Estimated by a model fitted to DFT

With surrogate HSE06 hybrid DFT, we obtain for the K interstitial next to Cu replacing Hf (K_i–Cu_Hf) in baddeleyite-type hafnia an E_bind ((Cu_Hf–K_i)^+ formed from Cu_Hf^0 + K_i^+, energy released on pairing) of 0.91 eV.
With ML-estimated HSE06 hybrid DFT, we obtain for S on Si's site next to interstitial H in 4H-SiC (P63mc) an E_bind ((S_Si–H_i)^+ formed from S_Si^2+ + H_i^-, energy released on pairing) of 1.71 eV.
With ML-HSE06 hybrid DFT, we obtain for the Na interstitial next to the F interstitial (Na_i–F_i) in h-boron nitride (No. 194) an E_bind (neutral defects, energy released on pairing) of 5.9 eV.
With ML-HSE06 hybrid DFT, we obtain for Li replacing Y next to Ge replacing Y (LiY–GeY) in cubic yttria an E_bind ((Ge_Y–Li_Y)^2+ formed from Ge_Y^+ + Li_Y^+, energy released on pairing) of 0.81 eV.
With ML-estimated HSE06 hybrid DFT, we obtain for the Na interstitial next to the Li interstitial (Na_i–Li_i) in alpha-quartz silica (No. 154) an E_bind (neutral defects, energy released on pairing) of 3.48 eV.
Calculations on the Cl interstitial next to La replacing Ga (Cl_i–La_Ga) in gallium nitride with ML-HSE06 hybrid DFT yield an E_bind (Fermi level at the valence band maximum, energy released on pairing) of 0.24 eV.
With surrogate HSE06 hybrid DFT, we obtain for the Na interstitial next to a Mg substitutional (Na_i–Mg_Si) in silicon an E_bind (Fermi level at the valence band maximum, energy released on pairing) of 0.42 eV.
With estimated HSE06 hybrid DFT, we obtain for the F interstitial next to C replacing O (F_i–C_O) in magnesium oxide an E_bind (Fermi level at the conduction band minimum, energy released on pairing) of -0.39 eV.
Calculations on In replacing Si next to C replacing O (InSi–CO) in zircon-type hafnium silicate with surrogate HSE06 hybrid DFT yield an E_bind ((C_O–In_Si)^5+ formed from C_O^6+ + In_Si^-, energy released on pairing) of 3.83 eV.
Calculations on the Li interstitial next to C replacing Ga (Li_i–C_Ga) in β-gallium(III) oxide with ML-estimated HSE06 hybrid DFT yield an E_bind ((C_Ga–Li_i)^0 formed from C_Ga^+ + Li_i^+ + 2 e⁻, energy released on pairing) of 0.92 eV.
With estimated HSE06 hybrid DFT, we obtain for Te replacing O next to Sc replacing Zn (TeO–ScZn) in zinc oxide an E_bind (neutral defects, energy released on pairing) of 0.02 eV.
Calculations on Li on Hf's site next to W on Hf's site in HfZrO4 (Pc) (an ordered alloy) with surrogate HSE06 hybrid DFT yield an E_bind ((Li_Hf–W_Hf)^3+ formed from Li_Hf^+ + W_Hf^2+, energy released on pairing) of 0.1 eV.
With ML-predicted HSE06 hybrid DFT, we obtain for the H interstitial next to the C interstitial (H_i–C_i) in corundum (aluminum oxide) an E_bind ((C_i–H_i)^3- formed from C_i^2- + H_i^-, energy released on pairing) of 0.21 eV.
With ML-predicted HSE06 hybrid DFT, we obtain for a vacancy on the Ga sublattice next to As on the Ga site (VGa–AsGa) in gallium arsenide an E_bind ((As_Ga–V_Ga)^+ formed from As_Ga^2+ + V_Ga^-, energy released on pairing) of 0.99 eV.
With ML-HSE06 hybrid DFT, we obtain for Ge on Zn's site next to interstitial vanadium (V, which isn't a vacancy) in zinc-blende ZnS (F-43m) an E_bind (Fermi level at the valence band maximum, energy released on pairing) of -1.53 eV.
Calculations on Sc replacing Ti next to Al replacing Ti (ScTi–AlTi) in anatase titanium dioxide with estimated HSE06 hybrid DFT yield an E_bind ((Al_Ti–Sc_Ti)^+ formed from Al_Ti^0 + Sc_Ti^+, energy released on pairing) of 0.66 eV.
Calculations on the C interstitial next to F replacing O (C_i–F_O) in α-quartz germania with ML-HSE06 hybrid DFT yield an E_bind ((F_O–C_i)^- formed from F_O^- + C_i^0, energy released on pairing) of 2.17 eV.
With ML-HSE06 hybrid DFT, we obtain for a vacancy on the Ca sublattice next to Li replacing Ca (VCa–LiCa) in alpha-calcium fluoride an E_bind (Fermi level at the conduction band minimum, energy released on pairing) of -0.6 eV.
With ML-predicted HSE06 hybrid DFT, we obtain for the Li interstitial next to Fe replacing Zr (Li_i–Fe_Zr) in monoclinic zirconium dioxide (No. 14) an E_bind ((Fe_Zr–Li_i)^+ formed from Fe_Zr^0 + Li_i^+, energy released on pairing) of 0.39 eV.
Calculations on the Be interstitial next to Nb replacing Mo (Be_i–Nb_Mo) in molybdenite (molybdenum disulphide) (No. 194) with ML-HSE06 hybrid DFT yield an E_bind ((Nb_Mo–Be_i)^0 formed from Nb_Mo^- + Be_i^+, energy released on pairing) of 0.48 eV.
With ML-estimated HSE06 hybrid DFT, we obtain for B replacing In next to As replacing O (BIn–AsO) in cubic indium(III) oxide an E_bind (neutral defects, energy released on pairing) of 1.53 eV.
Calculations on Re on Ga's site next to a vacancy of Ga in InGaZnO4 (P2/m) (an ordered alloy) with estimated HSE06 hybrid DFT yield an E_bind (neutral defects, energy released on pairing) of 5.79 eV.
With ML-HSE06 hybrid DFT, we obtain for Mo on Ga's site next to Ti on In's site in CuAu-I ordered InGaAs2 (P-4m2) (an ordered alloy) an E_bind ((Mo_Ga–Ti_In)^2+ formed from Mo_Ga^+ + Ti_In^+, energy released on pairing) of -0.22 eV.